Compound & Symmetry & Theory & Hole mass [m_e] \\
\hline
FrBH4 & F-43m & ML-r2SCAN meta-GGA & 3.6 \\